| Formula | Space group | Case | Theory | Remark | Result |
|---|---|---|---|---|---|
| Tl3GdI3Cl3 | R3 | - | ML-r2SCAN+rVV10 | - | saturation magnetization 0.22 T |
| Ni2CoTi3(PO4)6 | P1 | - | ML-r2SCAN+U | - | predicted Eg^dir 1.9 eV |
| Zr₂PtP | P2₁/m | - | ML-r²SCAN | - | DOS(EF) (with SOC) 0.49 per eV per atom |
| Ge2As2O7 | P-1 | - | ML-r²SCAN | - | averaged LO-phonon energy ELO 64 meV |
| Sb₁₂H₉ClSr₂O₄ | P-1 | - | ML-r2SCAN + spin-orbit coupling | - | r2SCAN+SOC band gap 0.7 eV |
| Sr4SbAsO | Cc | - | ML-r2SCAN + spin-orbit coupling | - | valence-band spin splitting Δv 0.1 meV |
| BaO | P6₃/mmc | Cl dopant on an O site | ML-r2SCAN with HSE06 band edges | further charges may be stable | donor ionization energy (+/0) 0.0 eV |
| P2/c InTaO₄(110)/Fm-3m Rb₂TeCl₆(111) stack | - | - | ML-r2SCAN+rVV10 with HSE06 band edges | - | conduction band lineup (InTaO₄ measured from Rb₂TeCl₆) 1.7 eV |